At the ML-r2SCAN level, tetragonal Pt<sub>9</sub>ScV<sub>2</sub> (P4/mmm) shows a plasma energy of 3.42 eV. At the ML-r2SCAN level, La3Ni8Au (R3m) shows a plasma energy of 2.13 eV. According to ML-r2SCAN, monoclinic In<sub>5</sub>La<sub>8</sub>S<sub>15</sub>Y<sub>12</sub> (Cm) has an unscreened plasma frequency ω<sub>p</sub> from the r²SCAN functional of 2.32 eV. At the ML-r2SCAN level, orthorhombic Co<sub>4</sub>Fe<sub>21</sub>InZn<sub>2</sub> (Cmme) shows a plasma energy of 4.60 eV. At the ML-r2SCAN level, triclinic In<sub>3</sub>La<sub>2</sub> (P-1) shows a plasma energy of 2.15 eV. According to ML-r2SCAN, tetragonal Au<sub>2</sub>NbZn (P4/mmm) has a plasma energy of 6.79 eV. According to ML-r2SCAN, orthorhombic Co<sub>8</sub>Cu<sub>5</sub>Fe<sub>12</sub>Hf<sub>25</sub> (Cccm) has a plasma energy of 2.38 eV. According to ML-r2SCAN, orthorhombic ordered Nb<sub>3</sub>In<sub>0.25</sub>Ga<sub>0.75</sub> (Pmmm) has a plasma energy of 3.32 eV. At the ML-r2SCAN level, Y3Ag2Sn (P-31m) shows a plasma energy of 2.77 eV. At the ML-r2SCAN level, tetragonal HfNi<sub>6</sub>W (P4/mmm) shows a plasma energy of 3.19 eV. According to ML-r2SCAN, La2PtGa (P4/mmm) has a plasma energy of 4.33 eV. According to ML-r2SCAN, orthorhombic Ag<sub>6</sub>In<sub>5</sub>Ti<sub>5</sub> (Amm2) has a plasma energy of 2.08 eV.